At the ML-HSE06 with spin–orbit coupling level, the AlAs<sub>0.125</sub>Sb<sub>0.875</sub>/Al<sub>0.9375</sub>Ga<sub>0.0625</sub>P interface (substrate: GaSb(001)) (remark: this method failed a lab check) shows a valence band offset (AlAs<sub>0.125</sub>Sb<sub>0.875</sub> relative to Al<sub>0.9375</sub>Ga<sub>0.0625</sub>P) of 0.5 eV. According to ML-HSE06 with spin–orbit coupling, the In<sub>0.1875</sub>Ga<sub>0.8125</sub>N/Al<sub>0.1875</sub>Ga<sub>0.8125</sub>N interface (substrate: GaN(10−10)) (remark: this method failed a lab check) has a conduction band offset (Al<sub>0.1875</sub>Ga<sub>0.8125</sub>N relative to In<sub>0.1875</sub>Ga<sub>0.8125</sub>N) of 0.7 eV. According to an ML model of the study of a defect (r²SCAN, against HSE06's band edges), Li on the Mg site (Li<sub>Mg</sub>) in trigonal MgGeTeO<sub>6</sub> (#163) (remark: further charges may be stable) has an E<sub>form</sub> (mid-gap Fermi level, growth conditions favoring the defect) of 1.1 eV. At the ML-r²SCAN level, tetragonal InCa<sub>3</sub>Te<sub>4</sub> (#129) shows a plasma frequency of 2.6 eV.